Surrogate-model predictions

estimated HSE06 gives a H atom at an interstitial site beside a Fe atom at an interstitial site in wurtzite GaN a defect-pair binding energy for Fe_i(+1) + H_i(+1) → Fe_i–H_i(+2) of -0.12 eV.
surrogate HSE06 gives a complex of Zr replacing an Al atom and a Na_i interstitial in α-Al2O3 a complex binding energy with E_F at the conduction band's bottom of 1.48 eV.
estimated HSE06 gives N occupying one Si site and a single Co interstitial side by side in silicon a neutral-state association energy of 1.74 eV.
ML-HSE06 predicts that a complex of Hf substituting for Si and one Nb atom in place of a host Si atom at nearest-neighbour separation in α-quartz SiO2 (space group P3221) has a binding energy of the neutral pair of 0.23 eV.
ML-predicted HSE06 gives In on Sr's site next to a vacancy of O in tetragonal SrTiO3 (space group I4/mcm) a E_B (neutral) of 0.07 eV.
estimated HSE06 gives a W atom occupying an Al site beside Ge replacing an Al atom in wurtzite AlN a pair binding energy at total charge -2 of 0.6 eV.
ML-estimated HSE06 predicts that a complex of a single Si atom replacing Ga and the Cu-on-Ga substitution at nearest-neighbour separation in β-Ga2O3 has a stabilization energy of the pair in Cu_Ga(0) + Si_Ga(+1) → Cu_Ga–Si_Ga(+1) of 0.26 eV.
ML-estimated HSE06 predicts that As on Si's site next to Pd on C's site in 3C-SiC has a E_B (neutral) of 1.83 eV.
ML-HSE06 gives a nearest-neighbor pair of a Mn_i interstitial and a lutetium atom occupying a tungsten site in 2H-WSe2 a pair binding energy at total charge 0 of 1.95 eV.
estimated HSE06 predicts that Te at an O site next to a C_i interstitial in anatase (TiO2) has a binding energy (attraction positive) for Te_O(0) + C_i(-1) → Te_O–C_i(-1) of 0.4 eV.
ML-estimated HSE06 predicts that Hf substituting for Ge paired with an extra, interstitial O atom in germanium has a binding energy of the neutral pair of 0.59 eV.
surrogate HSE06 gives a complex of a single S atom replacing N and Fe at a site normally held by B at nearest-neighbour separation in c-BN a binding energy for all-neutral constituents of 3.03 eV.